ML-r2SCAN predicts that orthorhombic LaZr3Pd (#63) has a solar absorptance at zero transmittance of 36.0 %.

ML-r2SCAN gives orthorhombic Zr3NbCuAg2Pt5 (#65) a solar absorptance at zero transmittance of 45.2 %.

ML-r2SCAN gives triclinic YCrAs3 (#1) a solar absorptance at zero transmittance of 51.3 %.

ML-r2SCAN predicts that trigonal SrYPd2In2 (#164) has a solar absorptance at zero transmittance of 36.7 %.

ML-r2SCAN predicts that orthorhombic VCr3CoSi (#47) has a solar absorptance at zero transmittance of 42.0 %.

ML-r2SCAN gives tetragonal Ca2Ni4PdSb3 (#115) a solar absorptance at zero transmittance of 43.3 %.

ML-r2SCAN gives rhombohedral Mg6Sn8Al (#148) a solar absorptance at zero transmittance of 19.3 %.

ML-r2SCAN predicts that rhombohedral Bi3MgSc3Se8 (#166) has a solar absorptance at zero transmittance of 62.5 %.

ML-r2SCAN gives tetragonal Ti6InGa2Cu6Pt6W3 (#115) a solar absorptance at zero transmittance of 44.0 %.

ML-r2SCAN gives Y4PtBi (F-43m) a solar absorptance at zero transmittance of 49.1 %.

ML-r2SCAN gives orthorhombic Hf3ZnS (#63) a solar absorptance at zero transmittance of 47.0 %.

ML-r2SCAN predicts that tetragonal La2Au4Al3Sn (#115) has a solar absorptance at zero transmittance of 40.0 %.